Approximate values: calculated results with some random noise added.

The pairing energy (> 0 is attractive) for neutral defects for Be_B–Si_B in BN (boron nitride) (F4̄3m, No. 216), according to approximate HSE06 hybrid DFT, is 6.62 eV.
Approximate HSE06 hybrid DFT predicts the pairing energy (> 0 is attractive) for neutral defects for C on As's site next to Sn on In's site in CuAu-I ordered InGaAs2 (P-4m2, an ordered alloy) to be 1.03 eV.
Applied to As_Ge–S_Ge in germanium-I, approximate HSE06 hybrid DFT gives the pairing energy (> 0 is attractive) for neutral defects as 1.0 eV.
For Y_Ge–Y_Ge in hexagonal germanium(IV) oxide (remark: Y_Ge can rearrange into a lower defect), we find the approximate HSE06 hybrid DFT pairing energy (> 0 is attractive) for neutral defects to be about 3.13 eV.
The entry for C_O–Si_In in bixbyite diindium trioxide (remark: C_O–Si_In(+3) has rearranged away from the named sites) records the approximate HSE06 hybrid DFT pairing energy (> 0 is attractive) for neutral defects as about 1.13 eV.
The short answer is that the approximate HSE06 hybrid DFT pairing energy (> 0 is attractive) for neutral defects for Si_In–Ti_In in c-diindium trioxide is 0.3 eV.
Result for Va_O–Va_O in cassiterite (tin(IV) oxide), approximate HSE06 hybrid DFT level, pairing energy (> 0 is attractive) for neutral defects: 0.85 eV.
Within the approximate HSE06 hybrid DFT approximation, the pairing energy (> 0 is attractive) for neutral defects for Va_Ca–Fᵢ in fluorite calcium difluoride (remark: the host may rearrange around v_Ca(0)) takes the value 1.0 eV.
Checked the approximate HSE06 hybrid DFT pairing energy (> 0 is attractive) for neutral defects for Al_Si–N_C in beta-carborundum (remark: Al_Si(0) may not be converged) and got about 3.12 eV.
The approximate HSE06 hybrid DFT value of the pairing energy (> 0 is attractive) for neutral defects for B_Si–Coᵢ in c-elemental silicon is 1.8 eV.
Within approximate HSE06 hybrid DFT, the pairing energy (> 0 is attractive) for neutral defects for Si on La's site next to Si on La's site in hexagonal La2O3 (P-3m1) comes to about 1.16 eV.
If approximate HSE06 hybrid DFT is used for C_As–C_As in zincblende aluminium arsenide, the resulting pairing energy (> 0 is attractive) for neutral defects is about -1.0 eV.
We report the approximate HSE06 hybrid DFT pairing energy (> 0 is attractive) for neutral defects for Ge_Al–Ge_Al in α-aluminum(III) oxide as about 1.1 eV.
System: Al_Hf–Si_Hf in monoclinic hafnium(IV) oxide (P2₁/c, No. 14); functional: approximate HSE06 hybrid DFT; pairing energy (> 0 is attractive) for neutral defects: 0.9 eV.
In the approximate HSE06 hybrid DFT description of Hf_Al–Mg_Al in rhombohedral lanthanum aluminium oxide (R3̄c, No. 167), the pairing energy (> 0 is attractive) for neutral defects is 4.91 eV.
Our approximate HSE06 hybrid DFT estimate of the pairing energy (> 0 is attractive) for neutral defects for In_Ga–Mg_Ga in beta-gallium sesquioxide is about 0.1 eV.
In this work, the pairing energy (> 0 is attractive) for neutral defects for N_O–Na_Sn in romarchite (tin(II) oxide) at the approximate HSE06 hybrid DFT level is about -0.89 eV.
In the case of C_N–Hf_Si in β-trisilicon tetranitride, the pairing energy (> 0 is attractive) for neutral defects from approximate HSE06 hybrid DFT is about -0.25 eV.
